Rough figures, taken from calculations and perturbed at random

1. hafnon (HfSiO4), La on Hf's site next to N on O's site: approximate HSE06 0/-1 level relative to the VBM 1.42 eV
2. bulk 2H-MoS2, Se on S's site next to a vacancy of S: approximate HSE06 (remark: Se_S–v_S(-1) has its parts in two layers) binding energy of the -1 complex 0.2 eV
3. o-HfO2 in Pca21, first-neighbour pair formed by F substituting for O and an extra O atom between lattice sites: approximate HSE06 (remark: the host may rearrange around F_O–O_i(+2)) charge-conserving binding energy for F_O(+1) + O_i(+1) → F_O–O_i(+2) 0.1 eV
4. HfZrO4 in Pc, Co(i) carrying total charge +3, ordered ferroelectric: approximate r2SCAN (remark: At the highest saddle the closed shell isn't the lowest electronic state; If the spin changes on the way, to 2 unpaired electrons, the barrier in r2SCAN in the smaller cell could be as low as 3.18 eV; If the spin changes on the way, to 4 unpaired electrons, the barrier in r2SCAN could be as low as 2.86 eV; If the spin changes on the way, to 4 unpaired electrons, the barrier in HSE06 could be as low as 2.88 eV) long-range migration barrier (along [1 0 0]) 3.28 eV
5. alpha-Al2O3 in R-3c, substitutional Cl on the O site directly beside N occupying one O site: approximate HSE06 (remark: Cl_O–N_O(+4) may not be converged; the host may rearrange around Cl_O–N_O(+4)) transition level above valence band (+4/+2) 0.58 eV
6. ZnS, 0 state of Ni atom at an interstitial site, zinc-blende: approximate r2SCAN rate-limiting migration barrier (in all three dimensions) 1.05 eV
7. hexagonal La2O3 in P-3m1, F in place of one O atom next to a La vacancy: approximate HSE06 (remark: F_O–v_La can rearrange into a lower defect) fixed-charge binding energy (q = -4) 0.26 eV
8. bixbyite In2O3 in Ia-3, Mg on In's site next to interstitial F: approximate HSE06 (remark: Mg_In–F_i(0) can rearrange into a lower defect; Mg_In–F_i can rearrange into a lower defect; F_i can rearrange into a lower defect) defect-pair binding energy for Mg_In(0) + F_i(0) → Mg_In–F_i(0) -0.04 eV